Surrogate-model predictions

## SrY2O4(001) deposited on CsN3(101)
ML-estimated r2SCAN+rVV10 results
ideal work of separation: 0.8 J/m^2

## Pd(111) on top of HfO2(100) (polar orthorhombic hafnia structure)
ML-estimated r2SCAN+rVV10 results
remark: this method failed a lab check: a work of adhesion's change between two substrates
ideal work of separation: 1.3 J/m^2

## ThCl4(001) deposited on PbClF(001)
ML-estimated r2SCAN+rVV10 results
ideal work of separation: 0.2 J/m^2

## Mg(0001) on SiC(11−20) (4H structure)
ML-estimated r2SCAN+rVV10 results
remark: this method failed its lab check
ideal work of separation: 2.2 J/m^2